Machine-learned estimates follow: all values approximate what the named method would give, and none is a calculation or measurement. Some random noise has been added.

The entry for an extra Hf atom between lattice sites where YH2 (relaxed from COD 9009050) meets Si(001) (remark: an idealized interface) records the ML-estimated r2SCAN segregation energy (best interface site versus semiconductor bulk, negative values favour pile-up) as -2.1 eV.
In the case of a pair of adjacent defects in Ge comprising the Mg-on-Ge substitution and the Mn_i defect, the pairing energy (isolated neutral defects minus neutral pair, positive if bound) from ML-estimated HSE06 is about 2.01 eV.
The ML-estimated r2SCAN+rVV10 data give the interfacial work of separation for Co(0001)/Li3PO4(110) (lithiophosphate structure) with a sheet density of 2.6e14 B atoms per cm² between film and substrate (remark: this method failed a lab check: a work of adhesion's change between two substrates) as 1.01 J/m2.
We consider the Bi(0001)/molybdenum disilicide-type MoSi2(101) junction incorporating S at 2.00 monolayer coverage (remark: this method has passed no lab check, and failed one on pairs that react), for which the ML-estimated r2SCAN+rVV10 relaxed work of separation is 0.5 J/m².
For the impurity-modified work of separation for the Ta(110)/YTaO4(010) (M′-fergusonite structure) interface with F at a coverage of 0.57 ML (remark: this method failed a lab check: a work of adhesion's change between two substrates), the ML-estimated r2SCAN+rVV10 value is 1.3 J/m².
Within ML-estimated r2SCAN+rVV10, the relaxed interfacial work of separation for CuPd(110) bonded to β-YF3-type YF3(001) with 9.2e14 H atoms per square centimetre in between (remark: this method failed a lab check: a work of adhesion's change between two substrates) comes to 0.5 J/m2.
Evaluating the relaxed interfacial work of separation for Ag(111) bonded to OsO2(101) (rutile structure) with Al at a coverage of 0.92 ML in between (remark: this method has passed no lab check, and failed one on pairs that react) with ML-estimated r2SCAN+rVV10 gives about 2.46 J/m2.
In ML-estimated HSE06, the trapping energy (energy released when the neutral cluster binds one more neutral interstitial) associated with Si containing the B_i defect attached to a vacancy with three Te on neighbouring lattice sites is 1.8 eV.
